At the ML-r2SCAN+rVV10 with HSE06 band edges level, Cd (0001) in contact with baddeleyite-type ZrO2 (001) shows a Schottky barrier height for electrons of 0.91 eV.
According to ML-r2SCAN+rVV10 with HSE06 band edges, Tl (0001) in contact with Al2SiO5 (101) has a Schottky barrier height for electrons of 2.28 eV.
According to ML-r2SCAN+rVV10 with HSE06 band edges, Re (0001) in contact with KCl (110) has a Schottky barrier height for electrons of 2.49 eV.
At the ML-r2SCAN+rVV10 with HSE06 band edges level, Sn (100) in contact with CeO2 (110) shows a Schottky barrier height for electrons of 0.84 eV.
According to ML-r2SCAN+rVV10 with HSE06 band edges, Ir(001) on ZnTiO3(10−14) (ilmenite structure) has a Schottky barrier height for electrons of 1.84 eV.
At the ML-r2SCAN+rVV10 with HSE06 band edges level, Rh (111) in contact with BAs (110) shows a Schottky barrier height for electrons of 1.55 eV.
According to ML-r2SCAN+rVV10 with HSE06 band edges, Os (0001) in contact with polar orthorhombic hafnia-type ZrO2 (110) has a Schottky barrier height for electrons of 2.41 eV.
At the ML-r2SCAN+rVV10 with HSE06 band edges level, Ag (001) in contact with Ta3N5 (011) shows a Schottky barrier height for electrons of 0.03 eV.
At the ML-r2SCAN+rVV10 with HSE06 band edges level, Rh(001) on LiYF4(112) (scheelite structure) shows a Schottky barrier height for electrons of 4.52 eV.
At the ML-r2SCAN+rVV10 with HSE06 band edges level, La(111) on MgTiO3(10−14) (ilmenite structure) shows a Schottky barrier height for electrons of 0.69 eV.
At the ML-r2SCAN+rVV10 with HSE06 band edges level, Cd (0001) in contact with LaGaO3 (010) shows a Schottky barrier height for electrons of 2.43 eV.
At the ML-r2SCAN+rVV10 with HSE06 band edges level, Pt (001) in contact with quartz-type GeO2 (0001) shows a Schottky barrier height for electrons of 1.02 eV.
According to ML-r2SCAN+rVV10 with HSE06 band edges, Zr(0001) on CaSnO3(001) (orthorhombic perovskite structure) has a Schottky barrier height for electrons of 0.11 eV.
According to ML-r2SCAN+rVV10 with HSE06 band edges, K (110) in contact with corundum-type Al2O3 (11−20) has a Schottky barrier height for electrons of 2.00 eV.
According to ML-r2SCAN+rVV10 with HSE06 band edges, Pd (111) in contact with MgSiN2 (100) has a Schottky barrier height for electrons of 3.62 eV.
According to ML-r2SCAN+rVV10 with HSE06 band edges, Ga(010) on Nb2O5(110) (B-type pentoxide structure) has a Schottky barrier height for electrons of 0.74 eV.
According to ML-r2SCAN+rVV10 with HSE06 band edges, Al3Sc (111) in contact with polar orthorhombic hafnia-type HfO2 (110) has a Schottky barrier height for electrons of 1.97 eV.
At the ML-r2SCAN+rVV10 with HSE06 band edges level, Ag (001) in contact with Al2SiO5 (101) shows a Schottky barrier height for electrons of 2.66 eV.
At the ML-r2SCAN+rVV10 with HSE06 band edges level, Sn (100) in contact with KCl (001) shows a Schottky barrier height for electrons of 3.16 eV.
At the ML-r2SCAN+rVV10 with HSE06 band edges level, Pd (001) in contact with LaGaO3 (010) shows a Schottky barrier height for electrons of 3.38 eV.
At the ML-r2SCAN+rVV10 with HSE06 band edges level, Pb (111) in contact with LaAlO3 (10−10) shows a Schottky barrier height for electrons of 1.59 eV.
At the ML-r2SCAN+rVV10 with HSE06 band edges level, In (101) in contact with LiGaO2 (100) shows a Schottky barrier height for electrons of 1.55 eV.
According to ML-r2SCAN+rVV10 with HSE06 band edges, Sn(100) on CaMoO4(001) (scheelite structure) has a Schottky barrier height for electrons of 0.61 eV.
According to ML-r2SCAN+rVV10 with HSE06 band edges, Os (0001) in contact with LaInO3 (010) has a Schottky barrier height for electrons of 1.82 eV.